Surrogate-model predictions

Crystal & System & Functional & Remark & Result \\
\hline
rock-salt MgO & first-neighbour pair formed by Ba at a site normally held by Mg and C substituting for Mg & estimated HSE06 & - & association energy for Ba_Mg(0) + C_Mg(-3) → Ba_Mg–C_Mg(-3) 1.37 eV \\
bulk 2H-MoS2 & Be_Mo-Li_i complex & estimated HSE06 & shallow levels aren't counted & energy of the -1/-2 transition above the valence band top 0.71 eV \\
baddeleyite (ZrO2) & Ti-on-Zr substitution next to Se at a site normally held by O & surrogate HSE06 & - & binding energy (positive if they attract) (Fermi level at mid-gap) 0.63 eV \\
theta-Al2O3 & Hf_Al substitutional defect in the first coordination shell of a single Te atom replacing O & estimated HSE06 & - & binding energy associated with Hf_Al(+1) + Te_O(0) → Hf_Al–Te_O(+1) 0.25 eV \\